A fitted model's guesses for known or invented materials (not first-principles results).

RbCdVS4 (space group P21/m); ML-r2SCAN+rVV10 shifted to the HSE06 gap; direct absorption onset at α = 10 μm⁻¹ 2.70 eV
Ti$_3$SnMo$_4$Pd$_3$ (space group I4/mcm, tetragonal); ML-r2SCAN; reflectance at a wavelength of 650 nm 60.2 %
BeGaON (space group C2, monoclinic); ML-r2SCAN; E$_{bind}$ of the hole polaron 185 meV
C$_{10}$H$_4$I$_2$O$_3$ (space group P-1, triclinic); ML-r2SCAN+rVV10 shifted to the HSE06 gap; birefringence in the long-wavelength limit 0.56
Sn$_5$Ge$_{10}$Te$_3$Se$_4$S$_8$ (space group Cc, monoclinic), (11-1) slab, from the bulk band edges; ML-r2SCAN; E$_{vac}$ − E$_{CBM}$ 4.01 eV
Ca$_2$Mo$_3$O$_9$(SeO$_3$) (space group P1, triclinic); ML-r2SCAN with spin–orbit coupling; valence-band spin-splitting coefficient α 0.0633 eV Å
LaPuI$_6$ (space group P-6, hexagonal); ML-r2SCAN+rVV10 shifted to the HSE06 gap; RI at 589 nm (along c) 2.31
YSc$_5$Hf$_6$ (space group Immm, orthorhombic); ML-r2SCAN; volume-normalized absorption cross section of a small nanosphere in water (700–1350 nm) 5.97 μm²/μm³